Within ML-r2SCAN, largely disordered Al3Ir on amorphous ZrO2 with 4.5 O/nm² between them (remark: a learned potential made the glass) is found to have an unrelaxed interfacial separation energy per unit area of 3.64 J m-2.

the OsCr–amorphous Al₂O₃ interface, interfacial oxygen 2 nm⁻² was studied in ML-r2SCAN (remark: a learned potential made the glass), where its unrelaxed interfacial separation energy per unit area equals 2.09 J m-2.

the Os₃Pt–amorphous HfO₂ interface was studied in ML-r2SCAN (remark: a learned potential made the glass), where its unrelaxed interfacial separation energy per unit area equals 1.95 J m-2.

the Ag₃Ti–amorphous Al₂O₃ interface was studied in ML-r2SCAN (remark: a learned potential made the glass), where its unrelaxed interfacial separation energy per unit area equals 1.10 J m-2.

Within ML-r2SCAN, the Ni₃Mn–amorphous ZrO₂ interface (remark: a learned potential made the glass) is found to have an unrelaxed interfacial separation energy per unit area of 1.88 J m-2.

the GaSr₃–amorphous Al₂O₃ interface was studied in ML-r2SCAN (remark: a learned potential made the glass), where its unrelaxed interfacial separation energy per unit area equals 2.39 J m-2.

Within ML-r2SCAN, the crystalline RuW–amorphous Al₂O₃ interface (remark: a learned potential made the glass) is found to have an unrelaxed interfacial separation energy per unit area of 2.39 J m-2.

the largely disordered Ag₃Ru–amorphous HfSiO₄ interface was studied in ML-r2SCAN (remark: a learned potential made the glass), where its unrelaxed interfacial separation energy per unit area equals 0.63 J m-2.